ML-DFT (r2SCAN) gives orthorhombic Pt3Ag4Ga4 (Immm) a maximum plasma frequency of 6.20 eV.
ML-DFT (r2SCAN) gives tetragonal La2NiAuN (P4/mmm) a universal anisotropy of 0.87.